Similarly, the ML-estimated longitudinal sound velocity of Eu<sub>5</sub>In<sub>1.6</sub>Ga<sub>0.4</sub>Sb<sub>6</sub> is 3.14 km/sec.

Similarly, the ML-estimated longitudinal sound velocity of KSe<sub>5.42</sub>O<sub>0.25</sub> (space group Pm-3m, no. 221) is 2.64 km/sec.